a-SiScTiOxNy (Si:Sc:Ti = 57:28:15, O:N = 73:27) by ML-HSE06 (remark: a learned potential made the glass) → estimated E_gap (incl. tail states) 3.44 eV
amorphous Sb11In11Se71W7 by ML-r2SCAN+rVV10 (remark: a learned potential made the glass) → density 5.18 g/cm3